Surrogate-model predictions

ML-HSE06 predicts that Sn on Si's site next to W on Si's site in diamond cubic Si (Fd-3m) has a binding energy (positive if they attract) (Sn_Si(0) + W_Si(+2) → Sn_Si–W_Si(+2)) of 0.28 eV.
ML-estimated HSE06 gives interstitial C next to interstitial Na in α-quartz SiO2 (P3221) a binding energy in the neutral charge state of 3.77 eV.
ML-HSE06 gives the Co interstitial as a nearest neighbour of Mo on the Al sublattice in alpha-Al2O3 a neutral binding energy of 1.99 eV.
ML-HSE06 predicts that the Na-on-Hf substitution as a nearest neighbour of an interstitial Cu atom in baddeleyite-type HfO2 has a fixed-charge binding energy for Na_Hf(-3) + Cu_i(+1) → Na_Hf–Cu_i(-2) of 1.4 eV.
ML-HSE06 predicts that substitutional selenium on the nitrogen sublattice next to a potassium interstitial in wurtzite GaN has a charge-conserving binding energy for Se_N(+1) + K_i(+1) → Se_N–K_i(+2) of -0.41 eV.
estimated HSE06 gives a complex of F on the C sublattice and an extra Cr atom between lattice sites at nearest-neighbour separation in 4H-SiC a pair binding energy at total charge 0 of 2.62 eV.
surrogate HSE06 predicts that the 1NN complex of a single Sn atom replacing Ge with the Ge monovacancy in rutile GeO2 has a binding energy in the neutral charge state of 0.43 eV.
estimated HSE06 predicts that a complex of a F atom occupying a N site and Mg on the B site in h-BN (P63/mmc) has a charge-neutral pair binding energy of 5.03 eV.